Surrogate-model predictions

Calculations on B2 PrHg(100)/D03 LaMg3(110) with surrogate r2SCAN+rVV10 yield a work of separation (WoS) of 1.8 J m⁻².
Calculations on cubic LaRh2(110)/orthorhombic ZnGeN2(010) with surrogate r2SCAN+rVV10 (remark: this method failed a lab check: work of separation) yield a work of separation (WoS) of 2.49 J m⁻².
Calculations on tetragonal CuAl2(101)/tetragonal TiAl3(101) with surrogate r2SCAN+rVV10 yield a work of separation (WoS) of 2.94 J m⁻².
Calculations on A15 Nb3Te(111)/α-Li3N(11-20) with surrogate r2SCAN+rVV10 (remark: this method failed a lab check: work of separation) yield a work of separation (WoS) of 2.79 J m⁻².
With surrogate r2SCAN+rVV10, we obtain for monoclinic TaAs2(10-1)/tetragonal TaP(103) a work of separation (WoS) of 1.17 J m⁻².
Calculations on cubic PrH2(111)/3C-Ag(100) with surrogate r2SCAN+rVV10 yield a work of separation (WoS) of 1.42 J m⁻².
Calculations on cubic SrS(100)/hexagonal Si3N4(10-10) with surrogate r2SCAN+rVV10 yield a work of separation (WoS) of 1.36 J m⁻².
Calculations on stannite-type Ag2ZnSnS4(001)/orthorhombic InS(100) with surrogate r2SCAN+rVV10 yield a work of separation (WoS) of 0.32 J m⁻².
Calculations on rhombohedral PdCoO2(0001)/orthorhombic PtGe2(010) with surrogate r2SCAN+rVV10 yield a work of separation (WoS) of 3.8 J m⁻².
Calculations on hexagonal MoN(10-10)/bcc Cr(100) with surrogate r2SCAN+rVV10 yield a work of separation (WoS) of 3.87 J m⁻².
With surrogate r2SCAN+rVV10, we obtain for rhombohedral RbDyO2(0001)/cubic GeTe(110) a work of separation (WoS) of 0.3 J m⁻².
Calculations on NaCl-type HgPo(100)/body-centered cubic Nb(100) with surrogate r2SCAN+rVV10 yield a work of separation (WoS) of 2.78 J m⁻².